At the ML-r2SCAN level, Ti3ZrRb4C6O26 (space group R-3m, no. 166) shows a G of 25.7 GPa.

At the ML-HSE06 with spin–orbit coupling level, the junction between Zn0.0625Mg0.9375S and In0.25Al0.3125Ga0.4375As0.375P0.625, coherently strained to (001)-oriented Si0.25Ge0.75 (remark: this method failed a lab check) shows an E_c(In0.25Al0.3125Ga0.4375As0.375P0.625) - E_c(Zn0.0625Mg0.9375S) of -0.14 eV.

At the ML-HSE06 with spin–orbit coupling level, the junction between AlAs0.4375Sb0.5625 and InP, coherently strained to (001)-oriented Al0.9375Ga0.0625As (remark: this method failed a lab check) shows an E_c(InP) - E_c(AlAs0.4375Sb0.5625) of -0.25 eV.

At the ML-r2SCAN+U+rVV10 level, SrCa2CoF8 (space group P2/m) shows a conduction-band effective mass of 35 m_e.